Estimates for ideal, clean interfaces

With estimated r²SCAN+rVV10, we obtain for ThRh₃(111) (Pm3̄m) on top of MnPS₃(001) (C2/m) (remark: this method failed a lab check: work of separation) a separation work of 1.77 J m-2.
With estimated r²SCAN+rVV10, we obtain for Cu₂SnTe₃(010) (Imm2) on top of LaAlO₃(112̄0) (R3̄c) (remark: this method failed a lab check: work of separation) a separation work of 0.62 J m-2.
With estimated r²SCAN+rVV10, we obtain for R-3m LiPb(10-11) on Fd-3m Ge(111) (remark: this method failed a lab check: work of separation) a separation work of 1.5 J m-2.
Calculations on RbH(110) (Fm3̄m) on top of Li₂AgSb(110) (F4̄3m) with estimated r²SCAN+rVV10 yield a separation work of 0.67 J m-2.
With estimated r²SCAN+rVV10, we obtain for GdGaO₃(001) (Pnma) on top of YNiSb(110) (F4̄3m) a separation work of 1.38 J m-2.
With estimated r²SCAN+rVV10, we obtain for P63/mmc Ti2AlC(0001) on R-3m B6P(0001) (remark: this method failed a lab check: work of separation) a separation work of 5.8 J m-2.
With estimated r²SCAN+rVV10, we obtain for CuAu₃(110) (Pm3̄m) on top of BaMg₂As₂(0001) (P3̄m1) (remark: this method failed a lab check: work of separation) a separation work of 1.89 J m-2.
With estimated r²SCAN+rVV10, we obtain for NbGa₃(001) (I4/mmm) on top of YSi₂(001) (I4₁/amd) a separation work of 3.56 J m-2.
With estimated r²SCAN+rVV10, we obtain for SrPd₂(100) (Fd3̄m) on top of MoSe₂(0001) (P6₃/mmc) (remark: this method failed a lab check: work of separation) a separation work of 1.08 J m-2.
With estimated r²SCAN+rVV10, we obtain for Im-3m Mo(110) on Ia-3 Gd2O3(110) (remark: this method failed a lab check: work of separation) a separation work of 1.92 J m-2.
Calculations on MnPd(110) (P4/mmm) on top of Re(0001) (P6₃/mmc) with estimated r²SCAN+rVV10 yield a separation work of 3.93 J m-2.
With estimated r²SCAN+rVV10, we obtain for CoGa(110) (Pm3̄m) on top of TaIr₃(111) (Pm3̄m) a separation work of 4.11 J m-2.
Calculations on the GeO₂(0001) (quartz type)–Ir(001) interface with estimated r²SCAN+rVV10 (remark: this method failed a lab check: a work of adhesion's change between two substrates) yield an ideal work of separation (W_sep) of 0.52 J m-2.
With estimated r²SCAN+rVV10, we obtain for Ag₃Sn(001) (Pmmn) on top of Nb₃B₂(100) (P4/mbm) a separation work of 2.75 J m-2.
Calculations on Fm-3m Ca(110) on Pnma LaRhO3(110) with estimated r²SCAN+rVV10 (remark: this method failed a lab check: work of separation) yield a separation work of 3.82 J m-2.
Calculations on VB₂(101̄1) (P6/mmm) on top of LaSn₃(111) (Pm3̄m) with estimated r²SCAN+rVV10 yield a separation work of 1.82 J m-2.